film of Ru(101̄0) on MoP₂(111) / ML-r2SCAN+rVV10 / contact potential 0.08 eV
Fm-3m ThP(100) on Pnma PdSi(011) / ML-r2SCAN+rVV10 / contact potential -1.93 eV
C2/m TaAs2(20-1) on Pa-3 PdSb2(111) / ML-r2SCAN+rVV10 / contact potential 0.73 eV
film of InTe(100) on ZrSiSe(001) / ML-r2SCAN+rVV10 / contact potential -0.47 eV